1. hexagonal GeO9Si3Sr (space group P-6c2): ML-r²SCAN elastic constant (C33) 259 GPa
2. hexagonal As2Cs6F17HHg (space group P63): ML-r2SCAN+rVV10 elastic constant (C33) 29 GPa
3. YHfFe2Ge2C (space group Cm): ML-r²SCAN elastic constant (C33) 220 GPa
4. tetragonal Co3La3N19Sn3Zr14 (space group P4/nmm): ML-r²SCAN elastic constant (C33) 269 GPa